Estimates, from a fitted model

ML-estimated Debye temperature [K]
CuGeBiO = 180
BaC2O6 = 292
Ca$_{3}$Rh$_{4}$Ge$_{4}$ = 280
OsScSn = 309
RbZnBi = 159
TaEuS$_{2}$ = 258
Ir$_{0.9}$Rh$_{0.1}$ = 411
LiAgGa$_{2}$GeS$_{6}$ = 282
Ba$_{0.92}$Ni$_{4}$P$_{10.1}$Sn$_{1.9}$ = 408
GePSr (P4/nmm) = 301
TiIn$_{3}$ = 279
MnCs2H2S3 = 163
Hf$_{2}$Ir = 185
La$_{3}$Ge$_{4}$Pt$_{7}$ = 212
LaCu$_{4}$Sb$_{12}$ = 241
Hf$_{0.74}$Zr$_{0.26}$ (P6$_{3}$/mmc) = 237